At the ML-r2SCAN meta-GGA level, LaMn<sub>8</sub>Zn<sub>4</sub> [I4/mmm] shows a mean interband ε2 from 800 to 2500 nm of 42.8. According to ML-r2SCAN meta-GGA, MnNiSiSn [R-3m] has a mean interband ε2 from 800 to 2500 nm of 33.2. At the ML-r2SCAN+rVV10 level, Ba<sub>6</sub>Sb<sub>2</sub>NSe [P-62m] shows a mean interband ε2 from 800 to 2500 nm of 2.6. According to ML-r2SCAN meta-GGA, W<sub>7</sub>GeSi<sub>4</sub> [P4/nmm] has a mean interband ε2 from 800 to 2500 nm of 43.1. According to ML-r2SCAN meta-GGA, GeTa<sub>3</sub>S<sub>6</sub> [P4<sub>1</sub>22] has a mean interband ε2 from 800 to 2500 nm of 3.9. At the ML-r2SCAN+rVV10 level, Ac<sub>4</sub>SnTe<sub>2</sub>O [Imma] shows a mean interband ε2 from 800 to 2500 nm of 9.4. At the ML-r2SCAN meta-GGA level, Y<sub>3</sub>Cu<sub>7</sub>Zn<sub>2</sub> [P2<sub>1</sub>/m] shows a mean interband ε2 from 800 to 2500 nm of 50.2. According to ML-r2SCAN meta-GGA, Nb<sub>3</sub>Rh<sub>4</sub>W<sub>2</sub> [Pna2<sub>1</sub>] has a mean interband ε2 from 800 to 2500 nm of 52.4. At the ML-r2SCAN meta-GGA level, NbRhSe [P-62m] shows a mean interband ε2 from 800 to 2500 nm of 33.7. At the ML-r2SCAN meta-GGA level, Ta<sub>6</sub>Hf<sub>5</sub>Pt [Immm] shows a mean interband ε2 from 800 to 2500 nm of 49.7. At the ML-r2SCAN meta-GGA level, V<sub>6</sub>SiC<sub>3</sub> [P2<sub>1</sub>/m] shows a mean interband ε2 from 800 to 2500 nm of 47.5. At the ML-r2SCAN meta-GGA level, YMgBi [I4<sub>1</sub>md] shows a mean interband ε2 from 800 to 2500 nm of 23.0. At the ML-r2SCAN meta-GGA level, BeSn<sub>4</sub> [Cm] shows a mean interband ε2 from 800 to 2500 nm of 53.0. According to ML-r2SCAN meta-GGA, Ba<sub>8</sub>B<sub>4</sub>SbP<sub>3</sub>Pd<sub>24</sub> [Pmmm] has a mean interband ε2 from 800 to 2500 nm of 25.0. At the ML-r2SCAN meta-GGA level, Mg<sub>2</sub>Rh<sub>4</sub>Ta<sub>2</sub>B [I4/mmm] shows a mean interband ε2 from 800 to 2500 nm of 27.1. According to ML-r2SCAN+rVV10, Ba<sub>2</sub>InSiN [P2<sub>1</sub>/m] has a mean interband ε2 from 800 to 2500 nm of 6.6. At the ML-r2SCAN meta-GGA level, ZrCrB [Pnma] shows a mean interband ε2 from 800 to 2500 nm of 35.4. At the ML-r2SCAN meta-GGA level, Ba<sub>2</sub>PtAg<sub>2</sub> [C2/m] shows a mean interband ε2 from 800 to 2500 nm of 20.6. At the ML-r2SCAN meta-GGA level, TaRuRhGe2 [Pnma] shows a mean interband ε2 from 800 to 2500 nm of 33.4. According to ML-r2SCAN meta-GGA, Li2Be12Nb3V4 [C2/m] has a mean interband ε2 from 800 to 2500 nm of 42.1. According to ML-r2SCAN meta-GGA, CaAu<sub>4</sub>In<sub>2</sub>Sn [R-3m] has a mean interband ε2 from 800 to 2500 nm of 56.2. According to ML-r2SCAN+rVV10, Ba<sub>10</sub>As<sub>4</sub>F<sub>3</sub> [I4/mmm] has a mean interband ε2 from 800 to 2500 nm of 7.4. According to ML-r2SCAN meta-GGA, La4CoNiGe4Ru2 [Pmc21] has a mean interband ε2 from 800 to 2500 nm of 30.6. According to ML-r2SCAN meta-GGA, LaRh<sub>2</sub>In<sub>5</sub> [Immm] has a mean interband ε2 from 800 to 2500 nm of 34.7. At the ML-r2SCAN meta-GGA level, La<sub>2</sub>Pt<sub>3</sub>AgAl<sub>4</sub> [P-4m2] shows a mean interband ε2 from 800 to 2500 nm of 40.1. According to ML-r2SCAN meta-GGA, Zr<sub>6</sub>RuSb<sub>2</sub> [P-62m] has a mean interband ε2 from 800 to 2500 nm of 37.5. According to ML-r2SCAN meta-GGA, ScPd<sub>4</sub>Bi [C2/m] has a mean interband ε2 from 800 to 2500 nm of 35.3. According to ML-r2SCAN+rVV10, Y<sub>18</sub>Sn<sub>2</sub>Bi<sub>7</sub>Te<sub>4</sub>O<sub>9</sub> [P-3m1] has a mean interband ε2 from 800 to 2500 nm of 9.3. At the ML-r2SCAN meta-GGA level, Ca<sub>2</sub>Re<sub>6</sub>Si<sub>4</sub>Au [P-6] shows a mean interband ε2 from 800 to 2500 nm of 27.7. According to ML-r2SCAN+U, Ca<sub>2</sub>ZrAsO<sub>8</sub> [Cmmm] has a mean interband ε2 from 800 to 2500 nm of 2.1. According to ML-r2SCAN meta-GGA, Ta3Au2In4 [C2/m] has a mean interband ε2 from 800 to 2500 nm of 34.8. At the ML-r2SCAN meta-GGA level, CaAs [P-62m] shows a mean interband ε2 from 800 to 2500 nm of 1.1.